Q: What does ML-HSE06 give for Rb2CaSiTe4 (space group P-421m, no. 113)?
A: The estimated energy gap is 2.05 eV.